Machine-learning estimates, not calculations

compound & system & method & activation energy for migration [eV] \\
\hline
SiC & interstitial Sc atom in charge state +3, 4H & estimated r2SCAN & 2.27 \\